## a-Ba2Y2O5 in contact with Si
ML-r2SCAN with hybrid band edges results
remark: a learned potential made the glass; this method failed a lab check
electron barrier: 1.19 eV

## amorphous Sc0.8Al0.2O1.5 on monolayer WSe2
ML-r2SCAN with hybrid band edges results
remark: a learned potential made the glass; this method failed a lab check
electron barrier: 2.01 eV

## a-Nb0.8La0.2O1.5 in contact with Si
ML-r2SCAN with hybrid band edges results
remark: a learned potential made the glass; this method failed a lab check
electron barrier: 0.49 eV

## amorphous SnSrO3 on 4H-SiC
ML-r2SCAN with hybrid band edges results
remark: a learned potential made the glass; this method failed a lab check
electron barrier: -1.24 eV